Surrogate-model predictions

{"compound": "AgScSe₂(101̄0) (P3̄m1)/indium monosulfide (010) (Pnnm) stack", "method": "ML-estimated r2SCAN+rVV10", "separation work [J/m^2]": 1.1}
{"compound": "magnesium(0001) on a magnesium titanate (0001) (ilmenite structure) substrate", "method": "ML-estimated r2SCAN+rVV10", "remark": "this method failed a lab check: a work of adhesion's change between two substrates", "ideal work of separation (W_sep) [J/m^2]": 0.7}
{"compound": "yttrium hexaboride (110) (Pm3̄m)/dimolybdenum nitride (001) (I4₁/amd) stack", "method": "ML-estimated r2SCAN+rVV10", "separation work [J/m^2]": 3.1}
{"compound": "TmAu(111) (Pm3̄m)/YZn(110) (Pm3̄m) stack", "method": "ML-estimated r2SCAN+rVV10", "separation work [J/m^2]": 2.2}
{"compound": "P-6m2 MoP(10-11) on Pmmn TaNi3(001)", "method": "ML-estimated r2SCAN+rVV10", "separation work [J/m^2]": 4.7}
{"compound": "Cmcm ScGe(111) on I41/a CaMoO4(001)", "method": "ML-estimated r2SCAN+rVV10", "remark": "this method failed a lab check: work of separation", "separation work [J/m^2]": 1.1}
{"compound": "Zr₅Al₃C(101̄0) (P6₃/mcm)/ScPd₃(110) (Pm3̄m) stack", "method": "ML-estimated r2SCAN+rVV10", "separation work [J/m^2]": 3.9}
{"compound": "ZrMo₂(110) (Fd3̄m)/cobalt disilicide (110) (Fm3̄m) stack", "method": "ML-estimated r2SCAN+rVV10", "separation work [J/m^2]": 5}
{"compound": "Pt3Sn(111) on Ta2Si(112) (CuAl2 structure)", "method": "ML-estimated r2SCAN+rVV10", "remark": "this method has passed no lab check, and failed one on pairs that react", "ideal work of separation (W_sep) [J/m^2]": 3.9}
{"compound": "manganese antimonide (101̄0) (P6₃/mmc)/neodymium scandate (001) (Pnma) stack", "method": "ML-estimated r2SCAN+rVV10", "remark": "this method failed a lab check: work of separation", "separation work [J/m^2]": 1.3}
{"compound": "pentatitanium trisilicide (101̄0) (P6₃/mcm)/zirconium(101̄1) (P6₃/mmc) stack", "method": "ML-estimated r2SCAN+rVV10", "separation work [J/m^2]": 3.9}
{"compound": "Ibam V6Si5(011) on P6/mmm NdGa2(0001)", "method": "ML-estimated r2SCAN+rVV10", "separation work [J/m^2]": 3}
{"compound": "zirconium disilicide (001) (Cmcm)/molybdenum dioxide (101̄) (P2₁/c) stack", "method": "ML-estimated r2SCAN+rVV10", "separation work [J/m^2]": 2}
{"compound": "hafnium(0001) on a Ti-terminated pentatitanium trisilicide (101̄1) (Mn5Si3 structure) substrate", "method": "ML-estimated r2SCAN+rVV10", "remark": "this method has passed no lab check, and failed one on pairs that react", "ideal work of separation (W_sep) [J/m^2]": 3.7}
{"compound": "scandium monosilicide (010) (Cmcm)/potassium sulfide (110) (Fm3̄m) stack", "method": "ML-estimated r2SCAN+rVV10", "remark": "this method failed a lab check: work of separation", "separation work [J/m^2]": 0.6}
{"compound": "PtSb(101̄1) (P6₃/mmc)/iridium(100) (Fm3̄m) stack", "method": "ML-estimated r2SCAN+rVV10", "separation work [J/m^2]": 3.3}
{"compound": "gold(111) (Fm3̄m)/ScRh₃(100) (Pm3̄m) stack", "method": "ML-estimated r2SCAN+rVV10", "separation work [J/m^2]": 3.2}
{"compound": "Pnnm Ti2Se(100) on R-3 Mo3Te4(10-11)", "method": "ML-estimated r2SCAN+rVV10", "separation work [J/m^2]": 1.8}
{"compound": "Pm-3m LaCd(110) on P63/mmc Zr(0001)", "method": "ML-estimated r2SCAN+rVV10", "separation work [J/m^2]": 2.4}
{"compound": "Pt₃Te₄(0001) (R3̄m)/sodium(100) (Im3̄m) stack", "method": "ML-estimated r2SCAN+rVV10", "separation work [J/m^2]": 0.9}
{"compound": "Co₂AlSi₂(0001) (P3̄m1)/yttrium disilicide (112̄0) (P6/mmm) stack", "method": "ML-estimated r2SCAN+rVV10", "separation work [J/m^2]": 2.4}
{"compound": "Fm-3m Pt(110) on Amm2 KNbO3(100)", "method": "ML-estimated r2SCAN+rVV10", "remark": "this method failed a lab check: work of separation", "separation work [J/m^2]": 0.7}
{"compound": "lanthanum dihydride (110) (Fm3̄m)/Pt₂Ge₃(201) (Pnma) stack", "method": "ML-estimated r2SCAN+rVV10", "separation work [J/m^2]": 1.8}
{"compound": "vanadium(111) (Im3̄m)/magnesium stannide (111) (Fm3̄m) stack", "method": "ML-estimated r2SCAN+rVV10", "remark": "this method failed a lab check: work of separation", "separation work [J/m^2]": 2.2}
{"compound": "V(110) on YB6(111) (calcium hexaboride structure)", "method": "ML-estimated r2SCAN+rVV10", "remark": "this method has passed no lab check, and failed one on pairs that react", "ideal work of separation (W_sep) [J/m^2]": 4}
{"compound": "P21212 Pd7Se4(010) on Pnma Ca2Si(001)", "method": "ML-estimated r2SCAN+rVV10", "remark": "this method failed a lab check: work of separation", "separation work [J/m^2]": 2.2}
{"compound": "ZrMo₂(111) (Fd3̄m)/Ti₆O(0001) (P3̄1c) stack", "method": "ML-estimated r2SCAN+rVV10", "separation work [J/m^2]": 5.8}
{"compound": "P6/mmm YCu5(10-10) on P4/nmm PaAs2(001)", "method": "ML-estimated r2SCAN+rVV10", "separation work [J/m^2]": 2}
{"compound": "P6422 TaSi2(10-10) on P42/mnm TaO2(100)", "method": "ML-estimated r2SCAN+rVV10", "separation work [J/m^2]": 2}
{"compound": "strontium nitride iodide (101̄4) (R3̄m)/zinc hexafluorostannate (011̄2) (R3̄) stack", "method": "ML-estimated r2SCAN+rVV10", "separation work [J/m^2]": 0.7}
{"compound": "Ca(001) on C(001) (diamond structure)", "method": "ML-estimated r2SCAN+rVV10", "remark": "this method failed its lab check", "ideal work of separation (W_sep) [J/m^2]": 2.5}
{"compound": "LaZn(110) (Pm3̄m)/CsS(010) (Immm) stack", "method": "ML-estimated r2SCAN+rVV10", "remark": "this method failed a lab check: work of separation", "separation work [J/m^2]": 1.1}